Q: What does ML-r2SCAN give for Zr3Cu4Ge2(10-10) surface (space group P-62m)?
A: The surface energy is 1.99 J/m².

Q: What does ML-r2SCAN+rVV10 give for Cd(0001) on Sb2O3(100) (valentinite structure) (remark: this method failed a lab check)?
A: The work of separation is 0.25 J/m².

Task: estimate the ML-r2SCAN+rVV10 result for AlInP2(100) [zincblende (110)] covered by KPrS2(10-14) (remark: this method failed a lab check).
Answer: work of separation 0.69 J/m²

Task: estimate the ML-r2SCAN result for KInAs2O7(-111) surface (space group P-1).
Answer: surface energy 0.57 J/m²

Q: What does ML-r2SCAN give for HfTeO5 (space group C2/c)?
A: The static dielectric constant is 16.0.

Task: estimate the ML-HSE06 result for a Li_Zn center in Ag2ZnGeTeSe3 (space group Cm) (remark: further charges may be stable).
Answer: transition level above valence band (0/-1) 0.06 eV

Task: estimate the ML-r2SCAN+rVV10 with HSE06 band edges result for an Y4C5(100) contact to GdVO4(110) (remark: this method failed a lab check; 4f levels left out).
Answer: electron barrier 0.41 eV

Q: What does ML-r2SCAN give for Ti3VSi4 (space group Pm)?
A: The plasma frequency is 2.43 eV.

Q: What does ML-r2SCAN give for In7TiO12 (space group R-3)?
A: The phonon-limited resistivity at 300 K is 22.0 μΩ cm.

Task: estimate the ML-r2SCAN+rVV10 result for amorphous Hf89Co5Si6 oxide (remark: a learned potential made the glass).
Answer: formation energy -3.62 eV/atom

Task: estimate the ML-r2SCAN+rVV10 result for amorphous Ir59B18Zr13Mg10 oxide (remark: a learned potential made the glass).
Answer: formation energy -2.03 eV/atom

Task: estimate the ML-r2SCAN result for AuIr (space group Immm).
Answer: shear modulus 62 GPa

Task: estimate the ML-r2SCAN result for SrAc2O4(021) surface (space group Cmcm).
Answer: adsorption energy of CO by r2SCAN -0.65 eV

Task: estimate the ML-r2SCAN+U result for Rb3K2ReO6 (space group C2/m).
Answer: predicted band gap 2.77 eV

Q: What does ML-r2SCAN give for Al and Cu on each other's sites in Ca2Cu2Al3 (space group C2/m) (charge: 0)?
A: The energy to exchange two nearby atoms is 0.58 eV.

Q: What does ML-r2SCAN give for Ba6Ca2Be3CrAg4 (space group C2/m)?
A: The formation energy is -0.01 eV per atom.

Task: estimate the ML-r2SCAN with HSE06 band edges result for an O_i center in C4H21NO6 (space group P21/m) (remark: further charges may be stable).
Answer: transition level above valence band (+1/0) 1.12 eV

Q: What does ML-r2SCAN+rVV10 give for the (201) surface of Ge2Bi5 (space group Pmmn)?
A: The surface energy is 0.43 J/m².

Q: What does ML-HSE06 give for GaLi5O11 (space group Cmcm)?
A: The predicted band gap is 3.55 eV.

Q: What does ML-HSE06 + spin-orbit coupling give for In0.25Ga0.75As0.4375P0.5625/AlAs on Ge(001) (remark: this method failed a lab check)?
A: The hole barrier from the first layer into the second is 0.36 eV.

Q: What does ML-r2SCAN+rVV10 give for the (010) surface of Sr2WO4 (space group Fddd)?
A: The surface energy is 0.89 J/m².

Q: What does ML-HSE06 give for a Nb_W center in tungsten oxytetrabromide (WOBr4) (space group I4) (remark: further charges may be stable)?
A: The transition level above valence band (0/-1) is 0.68 eV.

Q: What does ML-r2SCAN give for amorphous Ta37Co28Hf21Ti14 (remark: a learned potential made the glass; the modulus is about 15% above a fully relaxed glass's)?
A: The Young's modulus is 116 GPa.

Task: estimate the ML-HSE06 result for glassy Y-Al-Ga-O (cation ratio Y:Al:Ga = 45:29:26) (remark: a learned potential made the glass).
Answer: predicted gap with tail states 4.88 eV

Q: What does ML-r2SCAN give for InGa2LuO6(111) surface (space group C2/c) (from the bulk band edges)?
A: The ionization energy is 6.96 eV.

Q: What does ML-DD-RSH-CAM give for a Li_Mg center in Mg4ZrN4 (space group P-1) (remark: further charges may be stable)?
A: The transition level above valence band (0/-1) is 1.05 eV.

Q: What does ML-r2SCAN+rVV10 give for LiI(110) covered by Mg2Ge(111) (remark: this method failed a lab check)?
A: The work of separation is 0.42 J/m².

Q: What does ML-r2SCAN+rVV10 give for glassy silicon strontium boron oxide (Sr/(Si+Sr+B) = 0.29, B/(Si+Sr+B) = 0.15) (remark: a learned potential made the glass)?
A: The density is 3.02 g/cm³.

Task: estimate the ML-RPBE result for the (112) surface of Pd3Se (space group Cmcm).
Answer: adsorption energy of H by RPBE -0.16 eV

Q: What does ML-r2SCAN give for ZnIn2Ga4(0001) surface (space group P-6m2)?
A: The work function is 4.04 eV.

Q: What does ML-HSE06 give for Eu2Mn7V7O24 (space group Imm2)?
A: The predicted band gap is 0.69 eV.

Q: What does ML-r2SCAN+rVV10, without spin-orbit coupling, over all directions give for MgZrAt6 (space group P-31c)?
A: The electron effective mass is 1.92 electron masses.